Crystal  Space group  Case  Theory  Remark  Result
La2Y2AsS3  I4/mmm  -  ML-r²SCAN+rVV10  -  cohesive energy with spin-orbit coupling 5.90 eV/atom
Au (001)–LiGaO2 (010) (β-NaFeO2 type) interface  -  -  ML-r²SCAN+rVV10  this method failed a lab check  work of adhesion (at most twice the metal's surface energy) 0.99 J/m²
thorium nitride fluoride  P4/nmm  -  ML-hybrid DFT (HSE06)  -  predicted band gap with spin-orbit coupling 3.49 eV
cubic LaCd (110) on a cubic TiC (100) substrate  -  -  ML-r²SCAN+rVV10  -  contact potential -1.36 eV
Lu3GaC3  Pmma  -  ML-r²SCAN+D4  -  volume 16.0 Å³/atom
TiTa3(PO4)6  P1  -  ML-DFT (r2SCAN)  -  elastic constant (C44) 50.3 GPa
CsRbMn2C4O12  P-1  -  ML-r²SCAN+U  -  density 3.34 g/cm³
Zr8Ag7B8Rh  Pmm2  -  ML-DFT (r2SCAN)  -  elastic constant (C12) 105 GPa
Ca2YGa  R3m  neutral Ga vacancy, Ga-rich  ML-r²SCAN+rVV10  -  unrelaxed formation energy 2.25 eV
Hf4Ta2GaN  Cmmm  -  ML-DFT (r2SCAN)  -  reflectance (633 nm) 53.6 %
Y3InS6  Cmc2_1  -  ML-DFT (r2SCAN)  -  largest longitudinal g 16 mV m/N
Y3Bi2S  Immm  -  ML-r²SCAN+rVV10  -  interband ε2 (1 eV) 4.58
NbO2F  Pnma  -  ML-r²SCAN+rVV10 and r²SCAN  -  total infrared intensity 6989 km/mol
In3Cu10Pd2Au  I4/mmm  -  ML-DFT (r2SCAN)  -  states at the Fermi level 0.309 per eV per atom
Lu6Hf15Ga9N10  P1  -  ML-DFT (r2SCAN)  -  net magnetic moment 0.000 μB/atom
SrPbSe3  Pnma  -  ML-DFT (r2SCAN)  -  cohesive energy 3.52 eV/atom